{"formula": "calcium aluminum zirconium nitride CaAl2ZrN4", "sg": "Pc", "xc": "ML-r2SCAN", "static permittivity": 11.9}
{"formula": "EuGaO", "sg": "Cm", "xc": "ML-r2SCAN", "energy of formation [eV/atom]": -2.02}
{"formula": "W", "sg": "Fm-3m", "case": "dilute Al solute", "xc": "ML-r2SCAN", "heat of solution from its element [eV]": 0.04}
{"formula": "AgZnPO4", "sg": "Ima2", "xc": "ML-r2SCAN", "remark": "without LO-TO splitting", "top optical phonon [cm-1]": 1093}
{"formula": "FFeNO3", "sg": "Pna21", "xc": "ML-r2SCAN+U+rVV10", "bulk modulus [GPa]": 41.3}
{"formula": "P-43m Cu3NbS4(100) on Fd-3m ZnGa2O4(100)", "xc": "ML-r2SCAN+rVV10 with HSE06 band edges", "valence offset (film less substrate) [eV]": 2.38}
{"formula": "R-3c FeBO3(0001) on P63/mmc WSe2(0001)", "xc": "ML-r2SCAN+rVV10 with HSE06 band edges", "valence offset (film less substrate) [eV]": -2.92}
{"formula": "FNSi", "sg": "Cmc21", "xc": "ML-HSE06", "electronic permittivity": 2.59}
{"formula": "FeGaInNi8V", "sg": "Cm", "xc": "ML-r2SCAN", "shear modulus [GPa]": 76}
{"formula": "platinum telluride PtTe4", "sg": "Ccce", "case": "(010) slab", "xc": "ML-RPBE", "adsorption energy of S by RPBE [eV]": 0.94}
{"formula": "P4/mmm PdHg(110) grown on P63mc indium nitride (0001)A", "xc": "ML-r2SCAN+rVV10", "remark": "this method failed a lab check", "work of separation [J/m²]": 1.88}
{"formula": "O2ScSeY", "sg": "P21/m", "case": "holmium on the scandium site", "xc": "ML-r2SCAN with HSE06 band edges", "remark": "further charges may be stable; 4f levels left out", "transition level above valence band (+1/0) [eV]": 0.01}
{"formula": "junction between cadmium selenide and CdSeTe (Te fraction 0.3125), pseudomorphic on ZnTe(001)", "xc": "ML-HSE06 + SOC", "remark": "this method failed a lab check", "hole barrier from the first layer into the second [eV]": -0.44}
{"formula": "face-centered tetragonal In", "case": "Se in dilute solid solution", "xc": "ML-r2SCAN", "heat of solution from its element [eV]": -0.08}
{"formula": "Cd2RaS8Sc2Si", "sg": "C2/m", "xc": "ML-PBEsol", "estimated band gap [eV]": 1.55}
{"formula": "Cl2O2ScV", "sg": "Pmm2", "xc": "ML-r2SCAN+U+rVV10", "hole mass [m_e]": 5.8}
{"formula": "non-crystalline Al0.83Ca0.17O1.213N0.135", "xc": "ML-r2SCAN+rVV10", "remark": "a learned potential made the glass", "Young's modulus [GPa]": 135}
{"formula": "YRh4Zn intermetallic", "sg": "F-43m", "xc": "ML-r2SCAN", "energy of formation [eV/atom]": -0.43}
{"formula": "magnesium zinc selenide MgZnSe2", "sg": "Cm", "case": "praseodymium on the zinc site", "xc": "ML-HSE06", "remark": "further charges may be stable; 4f levels left out", "transition level above valence band (+1/0) [eV]": 2.91}
{"formula": "palladium bismuth antimonide PdBiSb", "sg": "P213", "xc": "ML-r2SCAN", "plasma frequency [eV]": 3.18}
{"formula": "monolayer Bi2Te3 on NiTe2", "xc": "ML-r2SCAN+rVV10", "unrelaxed work of separation [J/m²]": 0.29}
{"formula": "Al(111) on Nb2O5(100) (B-type pentoxide structure)", "xc": "ML-r2SCAN+rVV10 with HSE06 band edges", "electron barrier [eV]": 0.34}
{"formula": "crystalline GaNb on amorphous HfO2", "xc": "ML-r2SCAN", "remark": "a learned potential made the glass; this method failed a lab check", "effective work function [eV]": 3.93}
{"formula": "Ca4Y8Ru3Au", "sg": "I4mm", "xc": "ML-r2SCAN", "estimated band gap [eV]": 0.00}